# Learned estimates of DFT results (not first-principles results)

At the ML-r2SCAN meta-GGA level, Ag₄Ca₄Ra₃ (space group I4/m, no. 87) shows an elastic constant (C44) of 10 GPa.
At the ML-r2SCAN meta-GGA level, Ac3NS3 (space group Pnma) shows a strongest infrared line of 232 cm-1.
At the ML-r2SCAN meta-GGA level, Ho2O2(SeO4) (space group C2/c) shows an ionic permittivity of 9.
According to ML-r2SCAN meta-GGA, Sc4PtCGe (space group C222) has an interband ε2 (2 eV) of 16.
At the ML-r2SCAN meta-GGA level, SnAl₂MgCa (space group Imm2, no. 44) shows an interband ε2 (0.75 eV) of 24.
According to ML-r2SCANh, SnTa₂CV₆O₂₄ (space group R3, no. 146) has a net magnetic moment of 0.00 μB/atom.
According to ML-r2SCAN shifted to the HSE06 gap+SOC, NbHTe₂ (space group R3m, no. 160) has a refractive index at 589 nm (along c) of 4.2.
At the ML-r2SCAN meta-GGA level, SrMg₄Si₂Ag₉Ru₂ (space group Amm2, no. 38) shows a mean sound speed of 2.4 km/s.
At the ML-r2SCAN meta-GGA level, Np₁₂O₂₉ (space group C2/m, no. 12) shows a widest phonon gap of 16 cm-1.
According to ML-r2SCAN meta-GGA, CrCsP₂Se₇ (space group C2, no. 5) has a log moment slope with log volume of 0.1.
At the ML-r2SCAN+U and HSE06 level, CoNiTlF₆ (space group P-31c, no. 163) shows a strongest infrared line of 462 cm-1.
According to ML-r2SCAN meta-GGA, Sn₂RuZr₆ (space group P-62m, no. 189) has a formation energy with spin-orbit coupling of -0.5 eV/atom.
According to ML-r2SCAN+rVV10, Sb₆AsO₄F₂₇ (space group Pca2₁, no. 29) has a distance to the next conduction band of 0.3 eV.
At the ML-HSE06 hybrid DFT level, Al₂BaTe₄ (space group I422, no. 97) shows an estimated least direct gap of 2.5 eV.
According to ML-r2SCAN meta-GGA, radium carbonate (space group R3m, no. 160) has a mean sound speed of 2.1 km/s.
At the ML-r2SCAN meta-GGA level, GeIr₇ (space group Fm-3m, no. 225) shows a Debye temperature of 420 K.
According to ML-r2SCAN meta-GGA, Ag₂CuY (space group Cmcm, no. 63) (remark: probably metallic, and in good metals electrons carry most of the heat) has a minimum lattice thermal conductivity of 0.59 W/(m K).
According to ML-r2SCAN meta-GGA, AgPtTiY (space group F-43m, no. 216) has an interband ε2 (0.5 eV) of 84.
According to ML-r2SCAN+rVV10 shifted to the HSE06 gap, Nb₂OF₈ (space group C2/m, no. 12) has a refractive index at long wavelengths of 1.7.
At the ML-r2SCAN+rVV10 level, Sr2GeSe2S2 (space group P21/m) shows a vibrational free energy (100 K) of 24 meV/atom.
At the ML-r2SCAN meta-GGA level, Ni₂ScYSb₂ (space group P-4m2, no. 115) shows a largest shear thickness coupling k2 of 0 %.
According to ML-r2SCAN meta-GGA, SnBaY (space group F-43m, no. 216) has a mean phonon frequency of 87 cm-1.
At the ML-r2SCAN+rVV10 shifted to the HSE06 gap level, ZnCa₂SbP (space group Cmc2₁, no. 36) shows an onset of direct absorption at 10 per μm of 2.4 eV.
At the ML-r2SCAN meta-GGA level, Ir₃Co₁₅Zn₉V₅ (space group C2/m, no. 12) shows a wavelength (dip in reflectance) of 537 nm.